{"compound": "La4NO3Br3", "space_group": "P63mc", "method": "ML-r2SCAN meta-GGA", "hole mass (in the ab plane) [m_e]": 5.0}
{"compound": "BaMgPF", "space_group": "P4/nmm", "method": "ML-r2SCAN meta-GGA", "hole mass (in the ab plane) [m_e]": 0.68}
{"compound": "MgHgS2", "space_group": "I-42d", "method": "ML-r2SCAN+rVV10", "hole mass (in the ab plane) [m_e]": 1.23}
{"compound": "BaCo3V2O8(OH)2", "space_group": "R-3m", "method": "ML-r2SCAN+U", "hole mass (in the ab plane) [m_e]": 5.8}
{"compound": "KNa2LiS2", "space_group": "I4/mmm", "method": "ML-r2SCAN+rVV10", "hole mass (in the ab plane) [m_e]": 1.90}
{"compound": "Cs4ZnF6", "space_group": "R-3c", "method": "ML-r2SCAN meta-GGA", "hole mass (in the ab plane) [m_e]": 17.3}
{"compound": "MgIn4P4Te", "space_group": "P3m1", "method": "ML-r2SCAN+rVV10", "hole mass (in the ab plane) [m_e]": 0.37}
{"compound": "Ta3NbS6", "space_group": "P6322", "method": "ML-r2SCAN meta-GGA", "hole mass (in the ab plane) [m_e]": 0.54}
{"compound": "RbLaS2", "space_group": "R-3m", "method": "ML-r2SCAN+rVV10", "hole mass (in the ab plane) [m_e]": 1.11}
{"compound": "K3Ba3AlP4", "space_group": "P63mc", "method": "ML-r2SCAN+rVV10", "hole mass (in the ab plane) [m_e]": 2.09}
{"compound": "CaMg5P4", "space_group": "P-3m1", "method": "ML-r2SCAN meta-GGA", "hole mass (in the ab plane) [m_e]": 1.48}
{"compound": "La2NH3", "space_group": "P-3m1", "method": "ML-r2SCAN meta-GGA", "hole mass (in the ab plane) [m_e]": 0.70}